Estimates for ideal, clean interfaces

* tetragonal tin dioxide (100)/rhombohedral thorium(IV) nitride (0001): ML-estimated r²SCAN+rVV10 work of separation 2.1 J/m²
* cubic YPt2(111)/orthorhombic disilicon dinitride oxide (110): ML-estimated r²SCAN+rVV10 (remark: this method failed a lab check: work of separation) work of separation 3.1 J/m²
* lithium niobate (11−20) with a sodium(110) overlayer: ML-estimated r²SCAN+rVV10 (remark: this method failed a lab check: a work of adhesion's change between two substrates) work of separation 1 J/m²
* cubic LaMg3(100)/hexagonal Ta3AlC2(0001): ML-estimated r²SCAN+rVV10 work of separation 2.6 J/m²
* monoclinic Pt6Si5(001)/orthorhombic BaAg2(011): ML-estimated r²SCAN+rVV10 work of separation 1.9 J/m²
* tetragonal Gd2BiO2(001)/rhombohedral LiPb(01-12): ML-estimated r²SCAN+rVV10 work of separation 1.3 J/m²
* Fm-3m PtIn2(110) on P63/mmc Os(0001): ML-estimated r²SCAN+rVV10 work of separation 3.2 J/m²
* Fm-3m Ag(110) on P63/mmc MoS2(0001): ML-estimated r²SCAN+rVV10 (remark: this method failed a lab check: work of separation) work of separation 0.8 J/m²
* tetragonal praseodymium oxybromide (001)/cubic carbon(100): ML-estimated r²SCAN+rVV10 work of separation 0.5 J/m²
* hexagonal magnesium(10-10)/hexagonal ZrNi3(0001): ML-estimated r²SCAN+rVV10 work of separation 2.7 J/m²
* tetragonal pentatungsten trisilicide (110)/cubic cadmium sulfide (110): ML-estimated r²SCAN+rVV10 (remark: this method failed a lab check: work of separation) work of separation 2 J/m²
* cubic ScRh3(100)/tetragonal Zr3Te(110): ML-estimated r²SCAN+rVV10 work of separation 5.6 J/m²
* cubic silver(110)/orthorhombic zirconium digermanide (021): ML-estimated r²SCAN+rVV10 work of separation 1.8 J/m²
* trigonal titanium ditelluride (0001)/tetragonal PdHg(111): ML-estimated r²SCAN+rVV10 work of separation 1.1 J/m²
* Cc Cu2SiS3(010) on Fm-3m Cs2SnCl6(110): ML-estimated r²SCAN+rVV10 work of separation 0.4 J/m²
* hexagonal vanadium aluminum carbide (0001)/hexagonal titanium(10-11): ML-estimated r²SCAN+rVV10 work of separation 4.9 J/m²
* hafnium oxide (001) [Pbca]/cubic terbium nitride (100): ML-estimated r²SCAN+rVV10 work of separation 2 J/m²
* rhombohedral PdCoO2(01-12)/rhombohedral sodium lutetium sulfide (0001): ML-estimated r²SCAN+rVV10 (remark: this method failed a lab check: work of separation) work of separation 0.6 J/m²
* Cmcm Pd3S(001) on I4/mmm Na2HgO2(110): ML-estimated r²SCAN+rVV10 (remark: this method failed a lab check: work of separation) work of separation 1.1 J/m²
* cubic ZrW2(110)/tetragonal copper aluminum diselenide (110): ML-estimated r²SCAN+rVV10 (remark: this method failed a lab check: work of separation) work of separation 2.9 J/m²
* orthorhombic ditungsten carbide (101)/rhombohedral Ba2NF(0001): ML-estimated r²SCAN+rVV10 (remark: this method failed a lab check: work of separation) work of separation 1.4 J/m²
* tetragonal CoPt(100)/cubic TaRuSb(110): ML-estimated r²SCAN+rVV10 (remark: this method failed a lab check: work of separation) work of separation 3.8 J/m²
* Fm-3m YH2(111) on P63/mmc Tm(0001): ML-estimated r²SCAN+rVV10 work of separation 2.1 J/m²
* Pnma NiSi(001) on P21/m TaS3(10-1): ML-estimated r²SCAN+rVV10 work of separation 1.2 J/m²